Actually the ML-estimated hardness of Au0.4Pt8.6Cu3B5 (gold platinum copper boride) is 10 GPa. Actually the ML-estimated hardness of MnNiZrGa intermetallic is 5.5 GPa. Actually the ML-estimated hardness of Pt0.9Rh0.1 intermetallic is 1.0 GPa. Actually the ML-estimated hardness of Ti0.26Hf0.37Zr0.3478Mn0.0222NiSn is 7.4 GPa.